Machine-learning estimates for real and hypothetical materials (not first-principles results):

NiSr4Ba (space group No. 15); ML-r²SCAN; formation energy: 0.05 eV per atom
In(101) bonded to rhenium trioxide-structured ReO3(110); ML-r²SCAN+rVV10 (remark: this method failed a lab check); interfacial cleavage energy: 0.74 J/m2